Rough figures, taken from calculations and perturbed at random.

For the (+/-) charge transition level below the CBM for the complex formed by a H interstitial and the O self-interstitial in bixbyite yttrium(III) oxide, the approximate DFT-HSE06 value is about 3.7 eV.
We consider monolayer α-In2Se3 (tetrahedral In down)/Ru(11-20) (remark: the sheet didn't stay whole), for which the approximate r2SCAN+rVV10 unrelaxed separation energy per unit area is 5.30 J/m^2.
For Be migration by the vacancy mechanism in Al2O3 (R-3c, corundum, on Al's site, paired with a vacancy of Al, charge -4) (remark: The guest and the vacancy have formal charges of one sign, so they may repel, and be kept together only by the definition), the migration energy in the (0 0 1) plane at the approximate DFT-HSE06 level of theory is 2.05 eV.
With the approximate DFT-r2SCAN functional, the energy of vacancy formation for diffusion of the Ta_Ir-V_Ir complex in iridium works out to 1.83 eV.
Approximate r2SCAN with HSE06 band edges | the Y5Si3/6H-SiC(0001) metal-semiconductor junction (remark: this method failed its lab check) | electron Schottky barrier | about 1.20 eV
Note on migration of the Si interstitial in bulk 2H-tungsten disulphide (2+ charge state) (remark: r2SCAN's barrier changed by -0.11 eV from the smaller supercell to the larger, so it may not be converged in the cell's size): migration energy in the (0 0 1) plane with approximate DFT-r2SCAN is about 0.7 eV.
The approximate DFT-r2SCAN value of the 3D migration barrier for migration of the As interstitial in rhombohedral lithium tantalate (3+ charge state) is 3.2 eV.
The value we adopt for the approximate DFT-r2SCAN 3D migration barrier of Ta migration by the interstitial mechanism in LaAlO3 (R-3c, rhombohedral, charge +2, unpaired electrons: 1) is about 1.6 eV.
Question: For a solid solution of phosphorus in titanium at a temperature of 600 K, what is the ΔG_seg at grain boundaries in approximate DFT-r2SCAN? Answer: about -0.7 eV.
The interfacial segregation energy relative to bulk InP for Bi in place of As or P at the interface of In0.5Ga0.5As on InP(001) (1.43×10¹⁴ per cm²), according to approximate DFT-r2SCAN, is -0.2 eV.
Checked the approximate DFT-HSE06 metastable (2-/3-) charge transition level below the CBM for a vacancy of Ti next to interstitial H in tetragonal SrTiO3 (I4/mcm) (remark: sensitive to the host's soft mode; the perfect host can distort, which the reference lacks) and got 2.3 eV.
With exchange and correlation described by approximate LDA (Quantum ESPRESSO, on a learned potential's structure, mesh ang: 32), the average segregation energy per defect for a Σ7(123) molybdenum grain boundary in a 2-fold cell with sulfur in interstice 1 and oxygen replacing the host atom at the small-volume site is about -2.14 eV.
System: In in a void of the film (site 1, with 4 Ge and 3 Si as neighbours) at a contact of amorphous Ti0.33(Si,Ge)0.67 on Si0.5Ge0.5, sample 1; functional: approximate r2SCAN (VASP, relaxed, spin orbit: False); energy of segregation from the bulk: about -0.7 eV.
For As for Si in plane 4 (site 6, with 4 Si as neighbours) at a contact of amorphous Ti0.50Si0.50 on Si, wide sample 6, we find the approximate r2SCAN (VASP, relaxed) n-SBH change to be -0.44 eV.
In this work, the 3D migration barrier for B migration by the vacancy mechanism in TaC (Fm-3m, rock-salt, on C's site, paired with a vacancy of C) at the approximate DFT-r2SCAN level is 4.02 eV.
